# Learned estimates of DFT results for known or invented materials

Within ML-r2SCAN+rVV10, a neutral tellurium vacancy defect (VTe) in NaBiGeTe3 (P3m1) is found to have a net magnetic moment of the vacancy supercell relative to the pristine supercell of -0.001 μB. A neutral Mg vacancy in MgNiRh (Imma) was studied in ML-DFT (PBEsol), where its net magnetic moment of the vacancy supercell relative to the pristine supercell equals 0.001 μB.